Source of all values: a machine-learned model estimating the named method's output, not calculations or measurements. Some random noise has been added.

For a defect pair in germanium with substitutional Y next to a substitutional Ca atom, surrogate HSE06 gives the pairing energy (isolated neutral defects minus neutral pair, positive if bound) as 2.4 eV.
With surrogate HSE06, the neutral complex binding energy for the Ti interstitial directly beside Al occupying one Si site in silicon is about 1.91 eV.
Note on the 1NN complex of one Sr atom in place of a host Si atom with the Br-on-Ge substitution in SiGe, ordered as zinc blende (the real alloy is random): pair dissociation energy (energy needed to split the neutral pair into isolated neutral defects) with surrogate HSE06 is 3.7 eV.
At the surrogate HSE06 level, the pairing energy (isolated neutral defects minus neutral pair, positive if bound) for the 1NN complex of Al at an interstitial site with substitutional Ti in Ge (Fd-3m) is 1.58 eV.
The surrogate HSE06 functional places the neutral binding energy (referenced to the two isolated neutral defects, positive if pairing is favoured) for SiGe, ordered as zinc blende (the real alloy is random) with one Sc atom in place of a host Ge atom sitting right next to a single Co atom replacing Ge at 0.7 eV.
Note that the surrogate HSE06 binding energy (separated minus paired, all defects neutral) for the 1NN complex of Zn occupying one Si site with a substitutional Br atom in Si is 2.8 eV.
Note on the first-neighbour pair formed by Hf at an interstitial site and a single Sc atom replacing Si in Si (Fd-3m): complex binding energy (sum of the two neutral formation energies minus that of the neutral pair) with surrogate HSE06 is 2.4 eV.
The surrogate HSE06 number for the incremental binding energy (separate cluster and interstitial minus the combined complex, all neutral) of the B_i defect attached to the Sb4V cluster in Ge is about 2.8 eV.
Based on surrogate HSE06, the neutral-pair binding energy (positive when the pair is more stable than its separate neutral parts) for substitutional Mg on the Si site directly beside substitutional F on the Si site in Si (Fd-3m) is estimated at 3.03 eV.
The surrogate HSE06 attachment energy (one extra neutral interstitial joining a neutral cluster, positive if bound) for the complex formed when one Cr atom in an interstitial position joins a vacancy with one Be on neighbouring lattice sites in silicon is 2.8 eV.
The surrogate HSE06 result for the total complex binding energy (summed formation energies of the neutral constituents minus that of the neutral cluster) of a monovacancy with three S and one Be substituted in its first shell in Ge is about 7.2 eV.
